Estimates from a network trained on simulations for materials that may not exist (not first-principles results)

When SrCaB₂O₅ (R3̄m) is calculated with ML-r2SCAN, the CBM effective mass is 0.54 m0.